Surrogate-model predictions for possibly hypothetical materials (not calculations).

ML-DFT-r2SCAN gives Fe₄ScZr₅ [P4/mmm, #123] a maximum plasma frequency of 3.1 eV.
ML-DFT-r2SCAN predicts that La₇Rh₁₂SrZn₁₅ [Pmm2, #25] has a maximum plasma frequency of 3.7 eV.
ML-DFT-r2SCAN predicts that Ge₂Sr₃ [P4/mbm, #127] has a maximum plasma frequency of 2.6 eV.
ML-DFT-r2SCAN gives Li3LaPd2 [P6/mmm] a maximum plasma frequency of 4.4 eV.